According to ML-r2SCAN+rVV10 shifted to the HSE06 gap, monoclinic ScRbF4 (P2_1/c) has a Abbe number of 86.